Machine-learning estimates, not calculations

| Crystal | Functional | Remark | Work of separation [J m⁻²] |
|---|---|---|---|
| Cu(001) on an ilmenite-structured MgTiO3(0001) substrate | estimated r2SCAN+rVV10 | this method failed a lab check: a work of adhesion's change between two substrates | 0.89 |
| GdTaO4(001) deposited on FeS2(100) | estimated r2SCAN+rVV10 | - | 1.65 |
| P4/mmm CuAu(110) on P41212 Ti5Si4(001) | estimated r2SCAN+rVV10 | - | 3.24 |
| Sr(0001) deposited on Hf3Al3C5(0001) | estimated r2SCAN+rVV10 | - | 1.58 |
| Zn(10-10) deposited on TbHg(111) | estimated r2SCAN+rVV10 | - | 2.01 |
| P63/mmc Co(10-10) on P-3m1 CaO2H2(0001) | estimated r2SCAN+rVV10 | this method failed a lab check: work of separation | 0.4 |
| LaSF(101) deposited on BaSnO3(100) | estimated r2SCAN+rVV10 | - | 1.51 |
| TiN(100) deposited on YPd3(110) | estimated r2SCAN+rVV10 | - | 2.35 |
| RuAl(110) on a Pt-ended delafossite-structured PtCoO2(0001) substrate | estimated r2SCAN+rVV10 | this method has passed no lab check, and failed one on pairs that react | 5.67 |
| trigonal SiO2(10-10) deposited on Ag2GeO3(010) | estimated r2SCAN+rVV10 | - | 2.66 |
| Pm-3m TmTl(100) on P63/mcm Ta5N6(0001) | estimated r2SCAN+rVV10 | - | 2.86 |
| MoGe2(001) deposited on hexagonal Co(10-10) | estimated r2SCAN+rVV10 | - | 3.48 |
| HfSe2(0001) deposited on SrTiN2(001) | estimated r2SCAN+rVV10 | - | 0.63 |
| La10Si8O3(10-10) deposited on Pt(111) | estimated r2SCAN+rVV10 | - | 4.01 |
| KLaTe2(11-20) deposited on Sr2ZnN2(001) | estimated r2SCAN+rVV10 | - | 0.61 |
| La(001) on a pseudobrookite-structured Ta3N5(011) substrate | estimated r2SCAN+rVV10 | this method failed its lab check | 2.52 |
| MgSb2O6(101) deposited on Si2N2O(110) | estimated r2SCAN+rVV10 | - | 2.21 |
| WC(10-10) deposited on Pt3Si(110) | estimated r2SCAN+rVV10 | - | 3.51 |
| Bi3Se4(0001) deposited on CoSi2(111) | estimated r2SCAN+rVV10 | - | 1.02 |
| LaTaO4(100) deposited on NaScO2(0001) | estimated r2SCAN+rVV10 | - | 1.28 |
| NiSb2(010) deposited on Li3Sb(110) | estimated r2SCAN+rVV10 | this method failed a lab check: work of separation | 0.91 |
| TiRu(110) deposited on Ba2BiSbO6(11-20) | estimated r2SCAN+rVV10 | this method failed a lab check: work of separation | 3.33 |
| NbB2(0001) deposited on IrGe4(0001) | estimated r2SCAN+rVV10 | - | 4.17 |
| TiN(001) on a γ-LiAlO2-structured LiAlO2(100) substrate | estimated r2SCAN+rVV10 | this method failed a lab check: a work of adhesion's change between two substrates | 0.78 |